Estimates, from a fitted model

# ML-estimated Poisson's ratio ν; ML-estimated Young's modulus [GPa]; ML-estimated melting temperature [K]; ML-estimated incompressibility [GPa]; ML-estimated thermal conductivity [W/(m K)]
Zr2.4Ni2Sn0.6 is 0.33 148 1669 136 12
PtNiCr is 0.27 277 1712 212 27
CdCCo5H2 is 0.30 190 1112 167 18
Mn6Sn5 is 0.21 112 1128 67 6.7
VZr4CN4 is 0.25 366 2746 237 13
Ga2Gd2CaO7 is 0.30 160 1912 145 2.5
Ca6Nb2P6Mn is 0.24 102 1809 71 2.2
La2.7Ce0.3Te4 is 0.29 66 1888 56 0.66